Output of a DFT surrogate for real and hypothetical materials (not first-principles results):

We ran an ML model of a learned potential on amorphous As27Sb14Se55S4 and found that its density ρ is 4.5 g/cm^3.